Approximate values from a learned model for known or invented materials (not simulated directly).

rhombohedral LiAsF6 (space group #148) by ML-r2SCAN -> electron effective mass m* 1.04 m_e
monoclinic Ca2MgIrO6 (space group #12) by ML-r2SCAN -> electron effective mass m* 1.27 m_e
SrSnTeO6 (space group C2/c) by ML-r2SCAN -> electron effective mass m* 0.47 m_e
K2MgZrS4 (space group F-43m) by ML-r²SCAN+rVV10 -> electron effective mass m* 0.86 m_e
orthorhombic Rb3Ca2Br2F5 (space group #39) by ML-r2SCAN -> electron effective mass m* 0.48 m_e
orthorhombic BaCoO2 (space group #63) by ML-HSE06 with spin-orbit coupling where it matters, over all directions -> electron effective mass m* 0.89 m_e
triclinic Sr3Ga2O6 (space group #1) by ML-r2SCAN -> electron effective mass m* 0.43 m_e
triclinic C25F27N3O4 (space group #1) by ML-r²SCAN+rVV10 -> electron effective mass m* 9.6 m_e
CrV3O6 (space group Cmmm) by ML-r²SCAN+U -> electron effective mass m* 4.0 m_e
monoclinic PrTiO3 (space group #14) by ML-r²SCAN+U -> electron effective mass m* 2.54 m_e
Al5O7(OH) (space group P63mc) by ML-r2SCAN -> electron effective mass m* 0.43 m_e
monoclinic Al8Zn3CdSn4As16 (space group #10) by ML-r2SCAN -> electron effective mass m* 0.142 m_e